Surrogate-model predictions for materials that may not exist (not first-principles results).

ZnMoF₆ (zinc molybdenum fluoride) in No. 148 by ML-r²SCAN -> hole effective mass mp* 13.1 m_e